Machine-learned estimates follow: all values approximate what the named method would give, and none is a calculation or measurement. Some random noise has been added.

The complex binding energy (sum of the two neutral formation energies minus that of the neutral pair) for a vacant Hf site paired with F at a site normally held by O at nearest-neighbour distance in HfSiO4, according to ML-predicted HSE06, is 6.4 eV.
This section concerns the Pd(111)/spinel-type MgAl2O4(001) stack with H at 0.62 monolayer coverage between the layers (remark: this method failed a lab check: a work of adhesion's change between two substrates), whose impurity-modified work of separation in ML-predicted r2SCAN+rVV10 is 0.8 J/m2.
Using ML-predicted HSE06, we find that the binding energy (energy released when two neutral defects form a neutral pair) for Ru at a site normally held by B directly beside an interstitial H atom in BN (F-43m) is about 1.0 eV.
This section concerns the 1NN complex of one P atom in place of a host S atom with the S vacancy in zinc-blende ZnS (remark: all defects neutral), whose binding energy in ML-predicted HSE06 is 2.8 eV.
For the pair binding energy for a pair of adjacent defects in monolayer WSe2 comprising C occupying one W site and Ta occupying one W site (remark: all defects neutral), the ML-predicted HSE06 value is 0.7 eV.
For the Pd_Si substitutional defect next to substitutional Sr in Si (Fd-3m), the pair binding energy (energy of the isolated neutral defects minus that of the neutral pair) at the ML-predicted HSE06 level of theory is 2.3 eV.
Result for interstitial Sc as a nearest neighbour of N substituting for O in rhombohedral LaAlO3, ML-predicted HSE06 level, binding energy (drop in energy from two distant neutral defects to one neutral pair): about 4.28 eV.
Estimated binding energy (cost of moving the two defects far apart, all species neutral) for one Ag atom in place of a host Mo atom immediately neighbouring substitutional Ag on the Mo site in monolayer MoSe2 (ML-predicted HSE06): 1.45 eV.
